Estimated by a model fitted to DFT

I4/mmm ZrH2 (101)/P-4m2 Si3Ge (210) [diamond structure (310)] / ML-predicted r2SCAN+rVV10 (remark: this method failed a lab check: work of separation) / work of separation 1.9 J/m²
P6/mmm SrAg5 (0001)/P-3m1 Sc2C (0001) / ML-predicted r2SCAN+rVV10 / work of separation 2.53 J/m²